# Values estimated by a neural network for known or invented materials

compound & space group & system & method & defect formation energy E$_{form}$ of a closely spaced antisite pair [eV] \\
\hline
InGa$_{3}$Te$_{4}$ & Pm & In and Te on each other's sites, charge: 0 & ML-r²SCAN & 2.20 \\
GaN & Fm$\bar{3}$c & Ga and N on each other's sites, charge: 0 & ML-r²SCAN & 11.08 \\
BaAuGaO$_{4}$ & Pnna & Ga and Ba on each other's sites, charge: 0 & ML-r²SCAN & 4.38 \\
BTaO$_{4}$ & P2/c & B and Ta on each other's sites, charge: 0 & ML-r²SCAN & 4.07 \\
Zn2Si3O8 & P4332 & Si and Zn on each other's sites, charge: 0 & ML-r²SCAN & 3.14 \\
Y$_{3}$Rh$_{2}$In & P4/mmm & Rh and Y on each other's sites, charge: 0 & ML-r²SCAN & 3.25 \\
Ba$_{2}$CuInS$_{4}$ & P2$_{1}$/c & Ba and Cu on each other's sites, charge: 0 & ML-r²SCAN & 2.84 \\
Ge$_{2}$SiO$_{4}$ & P2$_{1}$/c & Ge and Si on each other's sites, charge: 0 & ML-r2SCAN+rVV10 & 2.31 \\
Y5Ru2Rh & I4/mcm & Y and Rh on each other's sites, charge: 0 & ML-r²SCAN & 2.48 \\
LaMgSiO4F & C2/c & La and O on each other's sites, charge: 0 & ML-r²SCAN & 10.23 \\
Zr$_{6}$FeSb$_{2}$ & P$\bar{6}$2m & Fe and Sb on each other's sites, charge: 0 & ML-r²SCAN & 1.38 \\
Fe$_{6}$ON & R32 & N and O on each other's sites, charge: 0 & ML-r²SCAN & -0.17 \\
CuAl$_{2}$SbO$_{6}$ & P6$_{3}$/mcm & Cu and Sb on each other's sites, charge: 0 & ML-r²SCAN & 2.83 \\
HfFeSn & Pnma & Fe and Sn on each other's sites, charge: 0 & ML-r²SCAN & 1.82 \\
Sr3Zn3Te2O12 & Ia-3d & Sr and Zn on each other's sites, charge: 0 & ML-r²SCAN & 3.35 \\
Sr$_{3}$ZnNb$_{2}$O$_{9}$ & P$\bar{3}$m1 & Nb and Zn on each other's sites, charge: 0 & ML-r²SCAN & 1.14 \\
Y2SiB3 & Fmmm & Si and B on each other's sites, charge: 0 & ML-r²SCAN & 1.59 \\
CoPd$_{5}$Ge$_{3}$ & Amm2 & Co and Pd on each other's sites, charge: 0 & ML-r²SCAN & 0.30 \\
Nb$_{2}$Co & I4/mcm & Co and Nb on each other's sites, charge: 0 & ML-r²SCAN & 2.00 \\
Co$_{4}$S & P$\bar{4}$2$_{1}$c & Co and S on each other's sites, charge: 0 & ML-r²SCAN & 1.91 \\
Zr$_{2}$NiN & P2$_{1}$/m & Ni and Zr on each other's sites, charge: 0 & ML-r²SCAN & 4.48 \\
HgMg3Te4 & P-4m2 & Mg and Hg on each other's sites, charge: 0 & ML-r2SCAN+rVV10 & -0.04 \\
BaCu$_{2}$As$_{2}$ & P42$_{1}$2 & Cu and As on each other's sites, charge: 0 & ML-r²SCAN & 1.76 \\
WNbS$_{2}$ & P6$_{3}$/mmc & Nb and W on each other's sites, charge: 0 & ML-r²SCAN & 0.10 \\